Estimated by a model fitted to DFT

With ML-predicted HSE06, we obtain for a Ge substitutional on Si neighboring a Pd substitutional on Si in 4H-silicon carbide (remark: shallow levels aren't counted) an acceptor ionization energy (1-/0) of 1.18 eV.
With ML-predicted HSE06, we obtain for a Ba substitutional on Hf neighboring a Hf vacancy in m-hafnium dioxide (remark: shallow levels aren't counted) a (6-/4-) transition level above the valence band of 3.08 eV.